Approximate values from a learned model for real and hypothetical materials (not calculations):

ZrHgTe₂ (#164) was studied in ML-DD-r2SCANH with spin-orbit coupling, where its estimated energy gap equals 0.33 eV.

Within ML-HSE06, Sr₄O₃S (#123) is found to have an estimated energy gap of 4.04 eV.